ML estimates for materials that may not exist (not calculations).

ML-r2SCAN+rVV10 run on InRhSe3 in Pnma finished: calculated density = 6.35 g/cm^3
ML-r2SCAN+rVV10 run on Au8Sr3B3 in No. 12 finished: min. plasma freq. = 2.73 eV